compound	symmetry	method	elastic constant (C13) [GPa]
tetragonal Mo8N	I4/mmm	ML-r2SCAN meta-GGA	187
Sc7Al22Ga2Pd22	P4/mnc	ML-r2SCAN meta-GGA	109
triclinic EuFeIr2	P-1	ML-r2SCAN meta-GGA	109
tetragonal NbPtZn6	P4/mmm	ML-r2SCAN meta-GGA	117
trigonal O9Sr3Ta2Zn	P-3m1	ML-r2SCAN meta-GGA	101
Lu2Zr4O11	C2/c	ML-r2SCAN meta-GGA	124
Hf3RuAs2	P4/mmm	ML-r2SCAN meta-GGA	97
orthorhombic Ni3S2	Cmcm	ML-r2SCAN meta-GGA	97
Ac2CoSnO6	C2/m	ML-r2SCAN+U	122
monoclinic Ba3Ga2In2	C2/m	ML-r2SCAN meta-GGA	15
orthorhombic MnO3Ta	Pnma	ML-r2SCAN meta-GGA	146
triclinic CuH32Hg18N2O8P2	P-1	ML-r2SCAN+rVV10	23
Ho2Co3Ga5	C2/c	ML-r2SCAN meta-GGA	61
ScMgGeAl	Pmmm	ML-r2SCAN meta-GGA	44
FeGeB	P21/m	ML-r2SCAN meta-GGA	69
tetragonal AgPdY	P4/nmm	ML-r2SCAN meta-GGA	76